A fitted model's guesses for known or invented materials (not simulated directly).

According to ML-r2SCAN+rVV10 with HSE06 band edges, Au(111) deposited on ZnGa2O4(001) (spinel type) has an electron barrier of 1.7 eV.

According to ML-r2SCAN+rVV10 with HSE06 band edges, Ni(001) on MgAl2O4(001) (spinel structure) has an electron barrier of 3.2 eV.

According to ML-r2SCAN+rVV10 with HSE06 band edges, Zr(0001) deposited on ZnO(10−10) (wurtzite type) has an electron barrier of -0.3 eV.

According to ML-r2SCAN+rVV10 with HSE06 band edges, Na(110) deposited on ZnO(11−20) (wurtzite type) has an electron barrier of -0.4 eV.

At the ML-r2SCAN+rVV10 with HSE06 band edges level, Au(111) on K-ended KMgF3(001) (cubic perovskite structure) shows an electron barrier of 6.1 eV.

According to ML-r2SCAN+rVV10 with HSE06 band edges, W(110) deposited on GeO2(100) (rutile structure) has an electron barrier of 0.3 eV.

According to ML-r2SCAN+rVV10 with HSE06 band edges, Ir(001) deposited on SrMoO4(001) (scheelite type) has an electron barrier of 1.4 eV.

According to ML-r2SCAN+rVV10 with HSE06 band edges, Cu(111) deposited on Li3PO4(010) (lithiophosphate type) has an electron barrier of 4.4 eV.

At the ML-r2SCAN+rVV10 with HSE06 band edges level, Al(111) deposited on NaTaO3(010) (orthorhombic perovskite type) shows an electron barrier of 0.0 eV.

According to ML-r2SCAN+rVV10 with HSE06 band edges, CuPd(110) on KCl(001) (rock salt structure) has an electron barrier of 2.9 eV.

At the ML-r2SCAN+rVV10 with HSE06 band edges level, Re(0001) on KTaO3(110) (cubic perovskite structure) shows an electron barrier of -0.2 eV.

At the ML-r2SCAN+rVV10 with HSE06 band edges level, Os(0001) deposited on NaTaO3(001) (orthorhombic perovskite type) shows an electron barrier of 0.6 eV.